Surrogate-model predictions

Ga2O3, interstitial Mo atom in the +3 charge state, β-phase
functional: surrogate r2SCAN
migration barrier: 1.41 eV

ZnTe, +1 state of Ta_Zn–V_Zn pair, zinc-blende
functional: ML-predicted r2SCAN
long-range migration barrier: 1.63 eV

SiC [P63mc], migration of interstitial I, 4H, charge +1
functional: ML-HSE06
diffusion barrier: 1.91 eV

tetragonal ZrO2, O-site S with an adjacent O vacancy, q = +2
functional: surrogate r2SCAN
migration enthalpy: 1.56 eV